Properties predicted by machine learning (not simulated directly)

Q: What does ML-r²SCAN give for a neutral vacant Sc site in ScSrGe in I4/mmm (Sc-rich conditions)?
A: The formation energy of the unrelaxed defect is 2.3 eV.

Q: What does ML-r²SCAN give for a neutral vacant Se site in lanthanum fluoroselenide in P4/nmm (Se-rich conditions)?
A: The formation energy of the unrelaxed defect is 4.2 eV.